Surrogate-model predictions

Formula & Space group & Case & Functional & Remark & Result \\
\hline
zinc-blende GaP & - & N substituting for P next to a Cu_i interstitial & ML-predicted HSE06 & shallow levels aren't counted & thermodynamic charge transition level (+1/-1) from the valence band 1.76 eV \\
zinc-blende GaAs & - & O_As-Ti_Ga complex & ML-predicted HSE06 & shallow levels aren't counted & position of the +2/+1 level above the VBM 0.19 eV \\
bixbyite In2O3 & - & nearest-neighbor pair of sulfur substituting for oxygen and aluminum on the indium site & estimated HSE06 & shallow levels aren't counted & transition level above valence band (+2/0) 1.75 eV \\
rutile SnO2 & - & Al on Sn's site next to Fe on Sn's site & surrogate HSE06 & shallow levels aren't counted & energy of the +1/0 transition above the valence band top 0.74 eV \\
alpha-quartz GeO2 & P3121 & H interstitial and an interstitial H atom on neighbouring sites & ML-HSE06 & shallow levels aren't counted & (+2/0) level measured from the valence band maximum 3.14 eV \\
bulk 2H-WS2 & - & Fe_W-Zr_W complex & ML-HSE06 & shallow levels aren't counted & 0/-1 thermodynamic level (from VBM) 0.19 eV \\
silicon & - & Ag substituting for Si with substitutional Pd on the Si site as its nearest neighbour & estimated HSE06 & shallow levels aren't counted & ε(0/-1) above the valence band maximum 0.62 eV \\
HfZrO4 & Pc & nearest-neighbour pair of a single Hf vacancy and Ag occupying one Hf site, an ordered alloy & ML-predicted HSE06 & shallow levels aren't counted & E(0/-1) − E_VBM 0.86 eV \\
ZnTe & F-43m & Al at a site normally held by Zn paired with the Ta-on-Zn substitution at nearest-neighbour distance & ML-predicted HSE06 & shallow levels aren't counted & transition level above valence band (+1/0) 1.6 eV \\
wurtzite GaN & P63mc & N_i interstitial paired with a Ni_i interstitial & estimated HSE06 & shallow levels aren't counted & ε(+2/+1) referenced to the valence band edge 0.86 eV \\
zircon-type ZrSiO4 & - & Sb on Zr's site next to interstitial Cr & ML-HSE06 & shallow levels aren't counted & +2/+1 charge-state transition energy above the VBM 3.28 eV \\
tetragonal SrTiO3 & - & C_O-Mg_Ti pair & estimated HSE06 & shallow levels aren't counted & E(-3/-4) − E_VBM 3.02 eV \\
diamond (C) & - & Bi_C-S_C complex & ML-predicted HSE06 & shallow levels aren't counted & energy of the +3/+1 transition above the valence band top 0.45 eV \\
cubic BAs & F-43m & complex of W substituting for B and an extra, interstitial C atom & estimated HSE06 & shallow levels aren't counted & transition level above valence band (+2/+1) 0.48 eV \\
4H-SiC & - & Bi on C's site next to interstitial Cr & estimated HSE06 & shallow levels aren't counted & transition level above valence band (+1/0) 2.27 eV \\
indium(III) phosphide (InP) & - & interstitial vanadium atom complexed with substitutional Sc on the In site & estimated HSE & shallow levels aren't counted & transition level ε(+2/+3) measured from the VBM 0.34 eV \\